{"formula": "Sr3V6O6N8", "sg": "P-3, No. 147", "xc": "ML-r²SCAN", "remark": "without LO-TO splitting", "highest phonon wavenumber at q = 0 (without LO–TO splitting) [1/cm]": 1041}
{"formula": "NaLiPb2Br3Cl3", "sg": "R3", "xc": "ML-r2SCAN+rVV10", "remark": "without LO-TO splitting", "highest phonon wavenumber at q = 0 (without LO–TO splitting) [1/cm]": 262}
{"formula": "CuPtSbO6", "sg": "P-31c, No. 163", "xc": "ML-r²SCAN", "remark": "without LO-TO splitting", "highest phonon wavenumber at q = 0 (without LO–TO splitting) [1/cm]": 627}
{"formula": "K20Na10Ca4Be8O27", "sg": "P-1", "xc": "ML-r²SCAN", "remark": "without LO-TO splitting", "highest phonon wavenumber at q = 0 (without LO–TO splitting) [1/cm]": 1019}